CoFeH (Amm2) was studied in ML-DFT (r2SCAN) (remark: without LO-TO splitting), where its top zone-centre optical mode equals 1097 cm-1. Within ML-r2SCAN+U, NiV6Mg11Li3O29 (P-1) (remark: without LO-TO splitting) is found to have a top zone-centre optical mode of 923 cm-1.